{"formula": "Zn2Al", "sg": "P63/mmc", "xc": "ML-r2SCAN", "ρ(300 K) [uOhm cm]": 8}